Values estimated by a neural network for possibly hypothetical materials (not first-principles results)

Rb3BAs2 (C2/c, No. 15), H at an interstitial site by ML-DD-RSH-CAM (remark: further charges may be stable) -> transition level above valence band (+1/0) 1.15 eV
Al0.25Ga0.75As0.5Sb0.5/In0.6875Ga0.3125As heterostructure on In0.875Ga0.125As(001) by ML-HSE06 + spin-orbit coupling (remark: this method failed a lab check) -> electron barrier from the first layer into the second -0.71 eV